Estimates from a network trained on simulations for materials that may not exist (not calculations):

Crystal & Space group & Method & Remark & Result \\
\hline
non-crystalline Te$_{0.51}$Ti$_{0.31}$Sr$_{0.18}$O$_{1.82}$ & - & ML-r²SCAN+rVV10 & a learned potential made the glass & Young's modulus of elasticity 55 GPa \\
CuIn$_5$Te$_8$ & C2, No. 5 & ML-HSE06 & - & predicted energy band gap 1.01 eV \\
LaAl$_{0.25}$Lu$_{0.75}$O$_3$/BiInO$_3$ heterojunction, strained to SrTiO$_3$ (001) & - & an ML model of a dielectric-dependent hybrid + SOC & this method failed a lab check & valence band lineup (LaAl$_{0.25}$Lu$_{0.75}$O$_3$ measured from BiInO$_3$) -0.42 eV \\
Cu$_2$MgS$_2$Se$_2$Si & P$\bar{1}$, No. 2 & ML-r2SCAN & - & ion-clamped dielectric constant 6.52 \\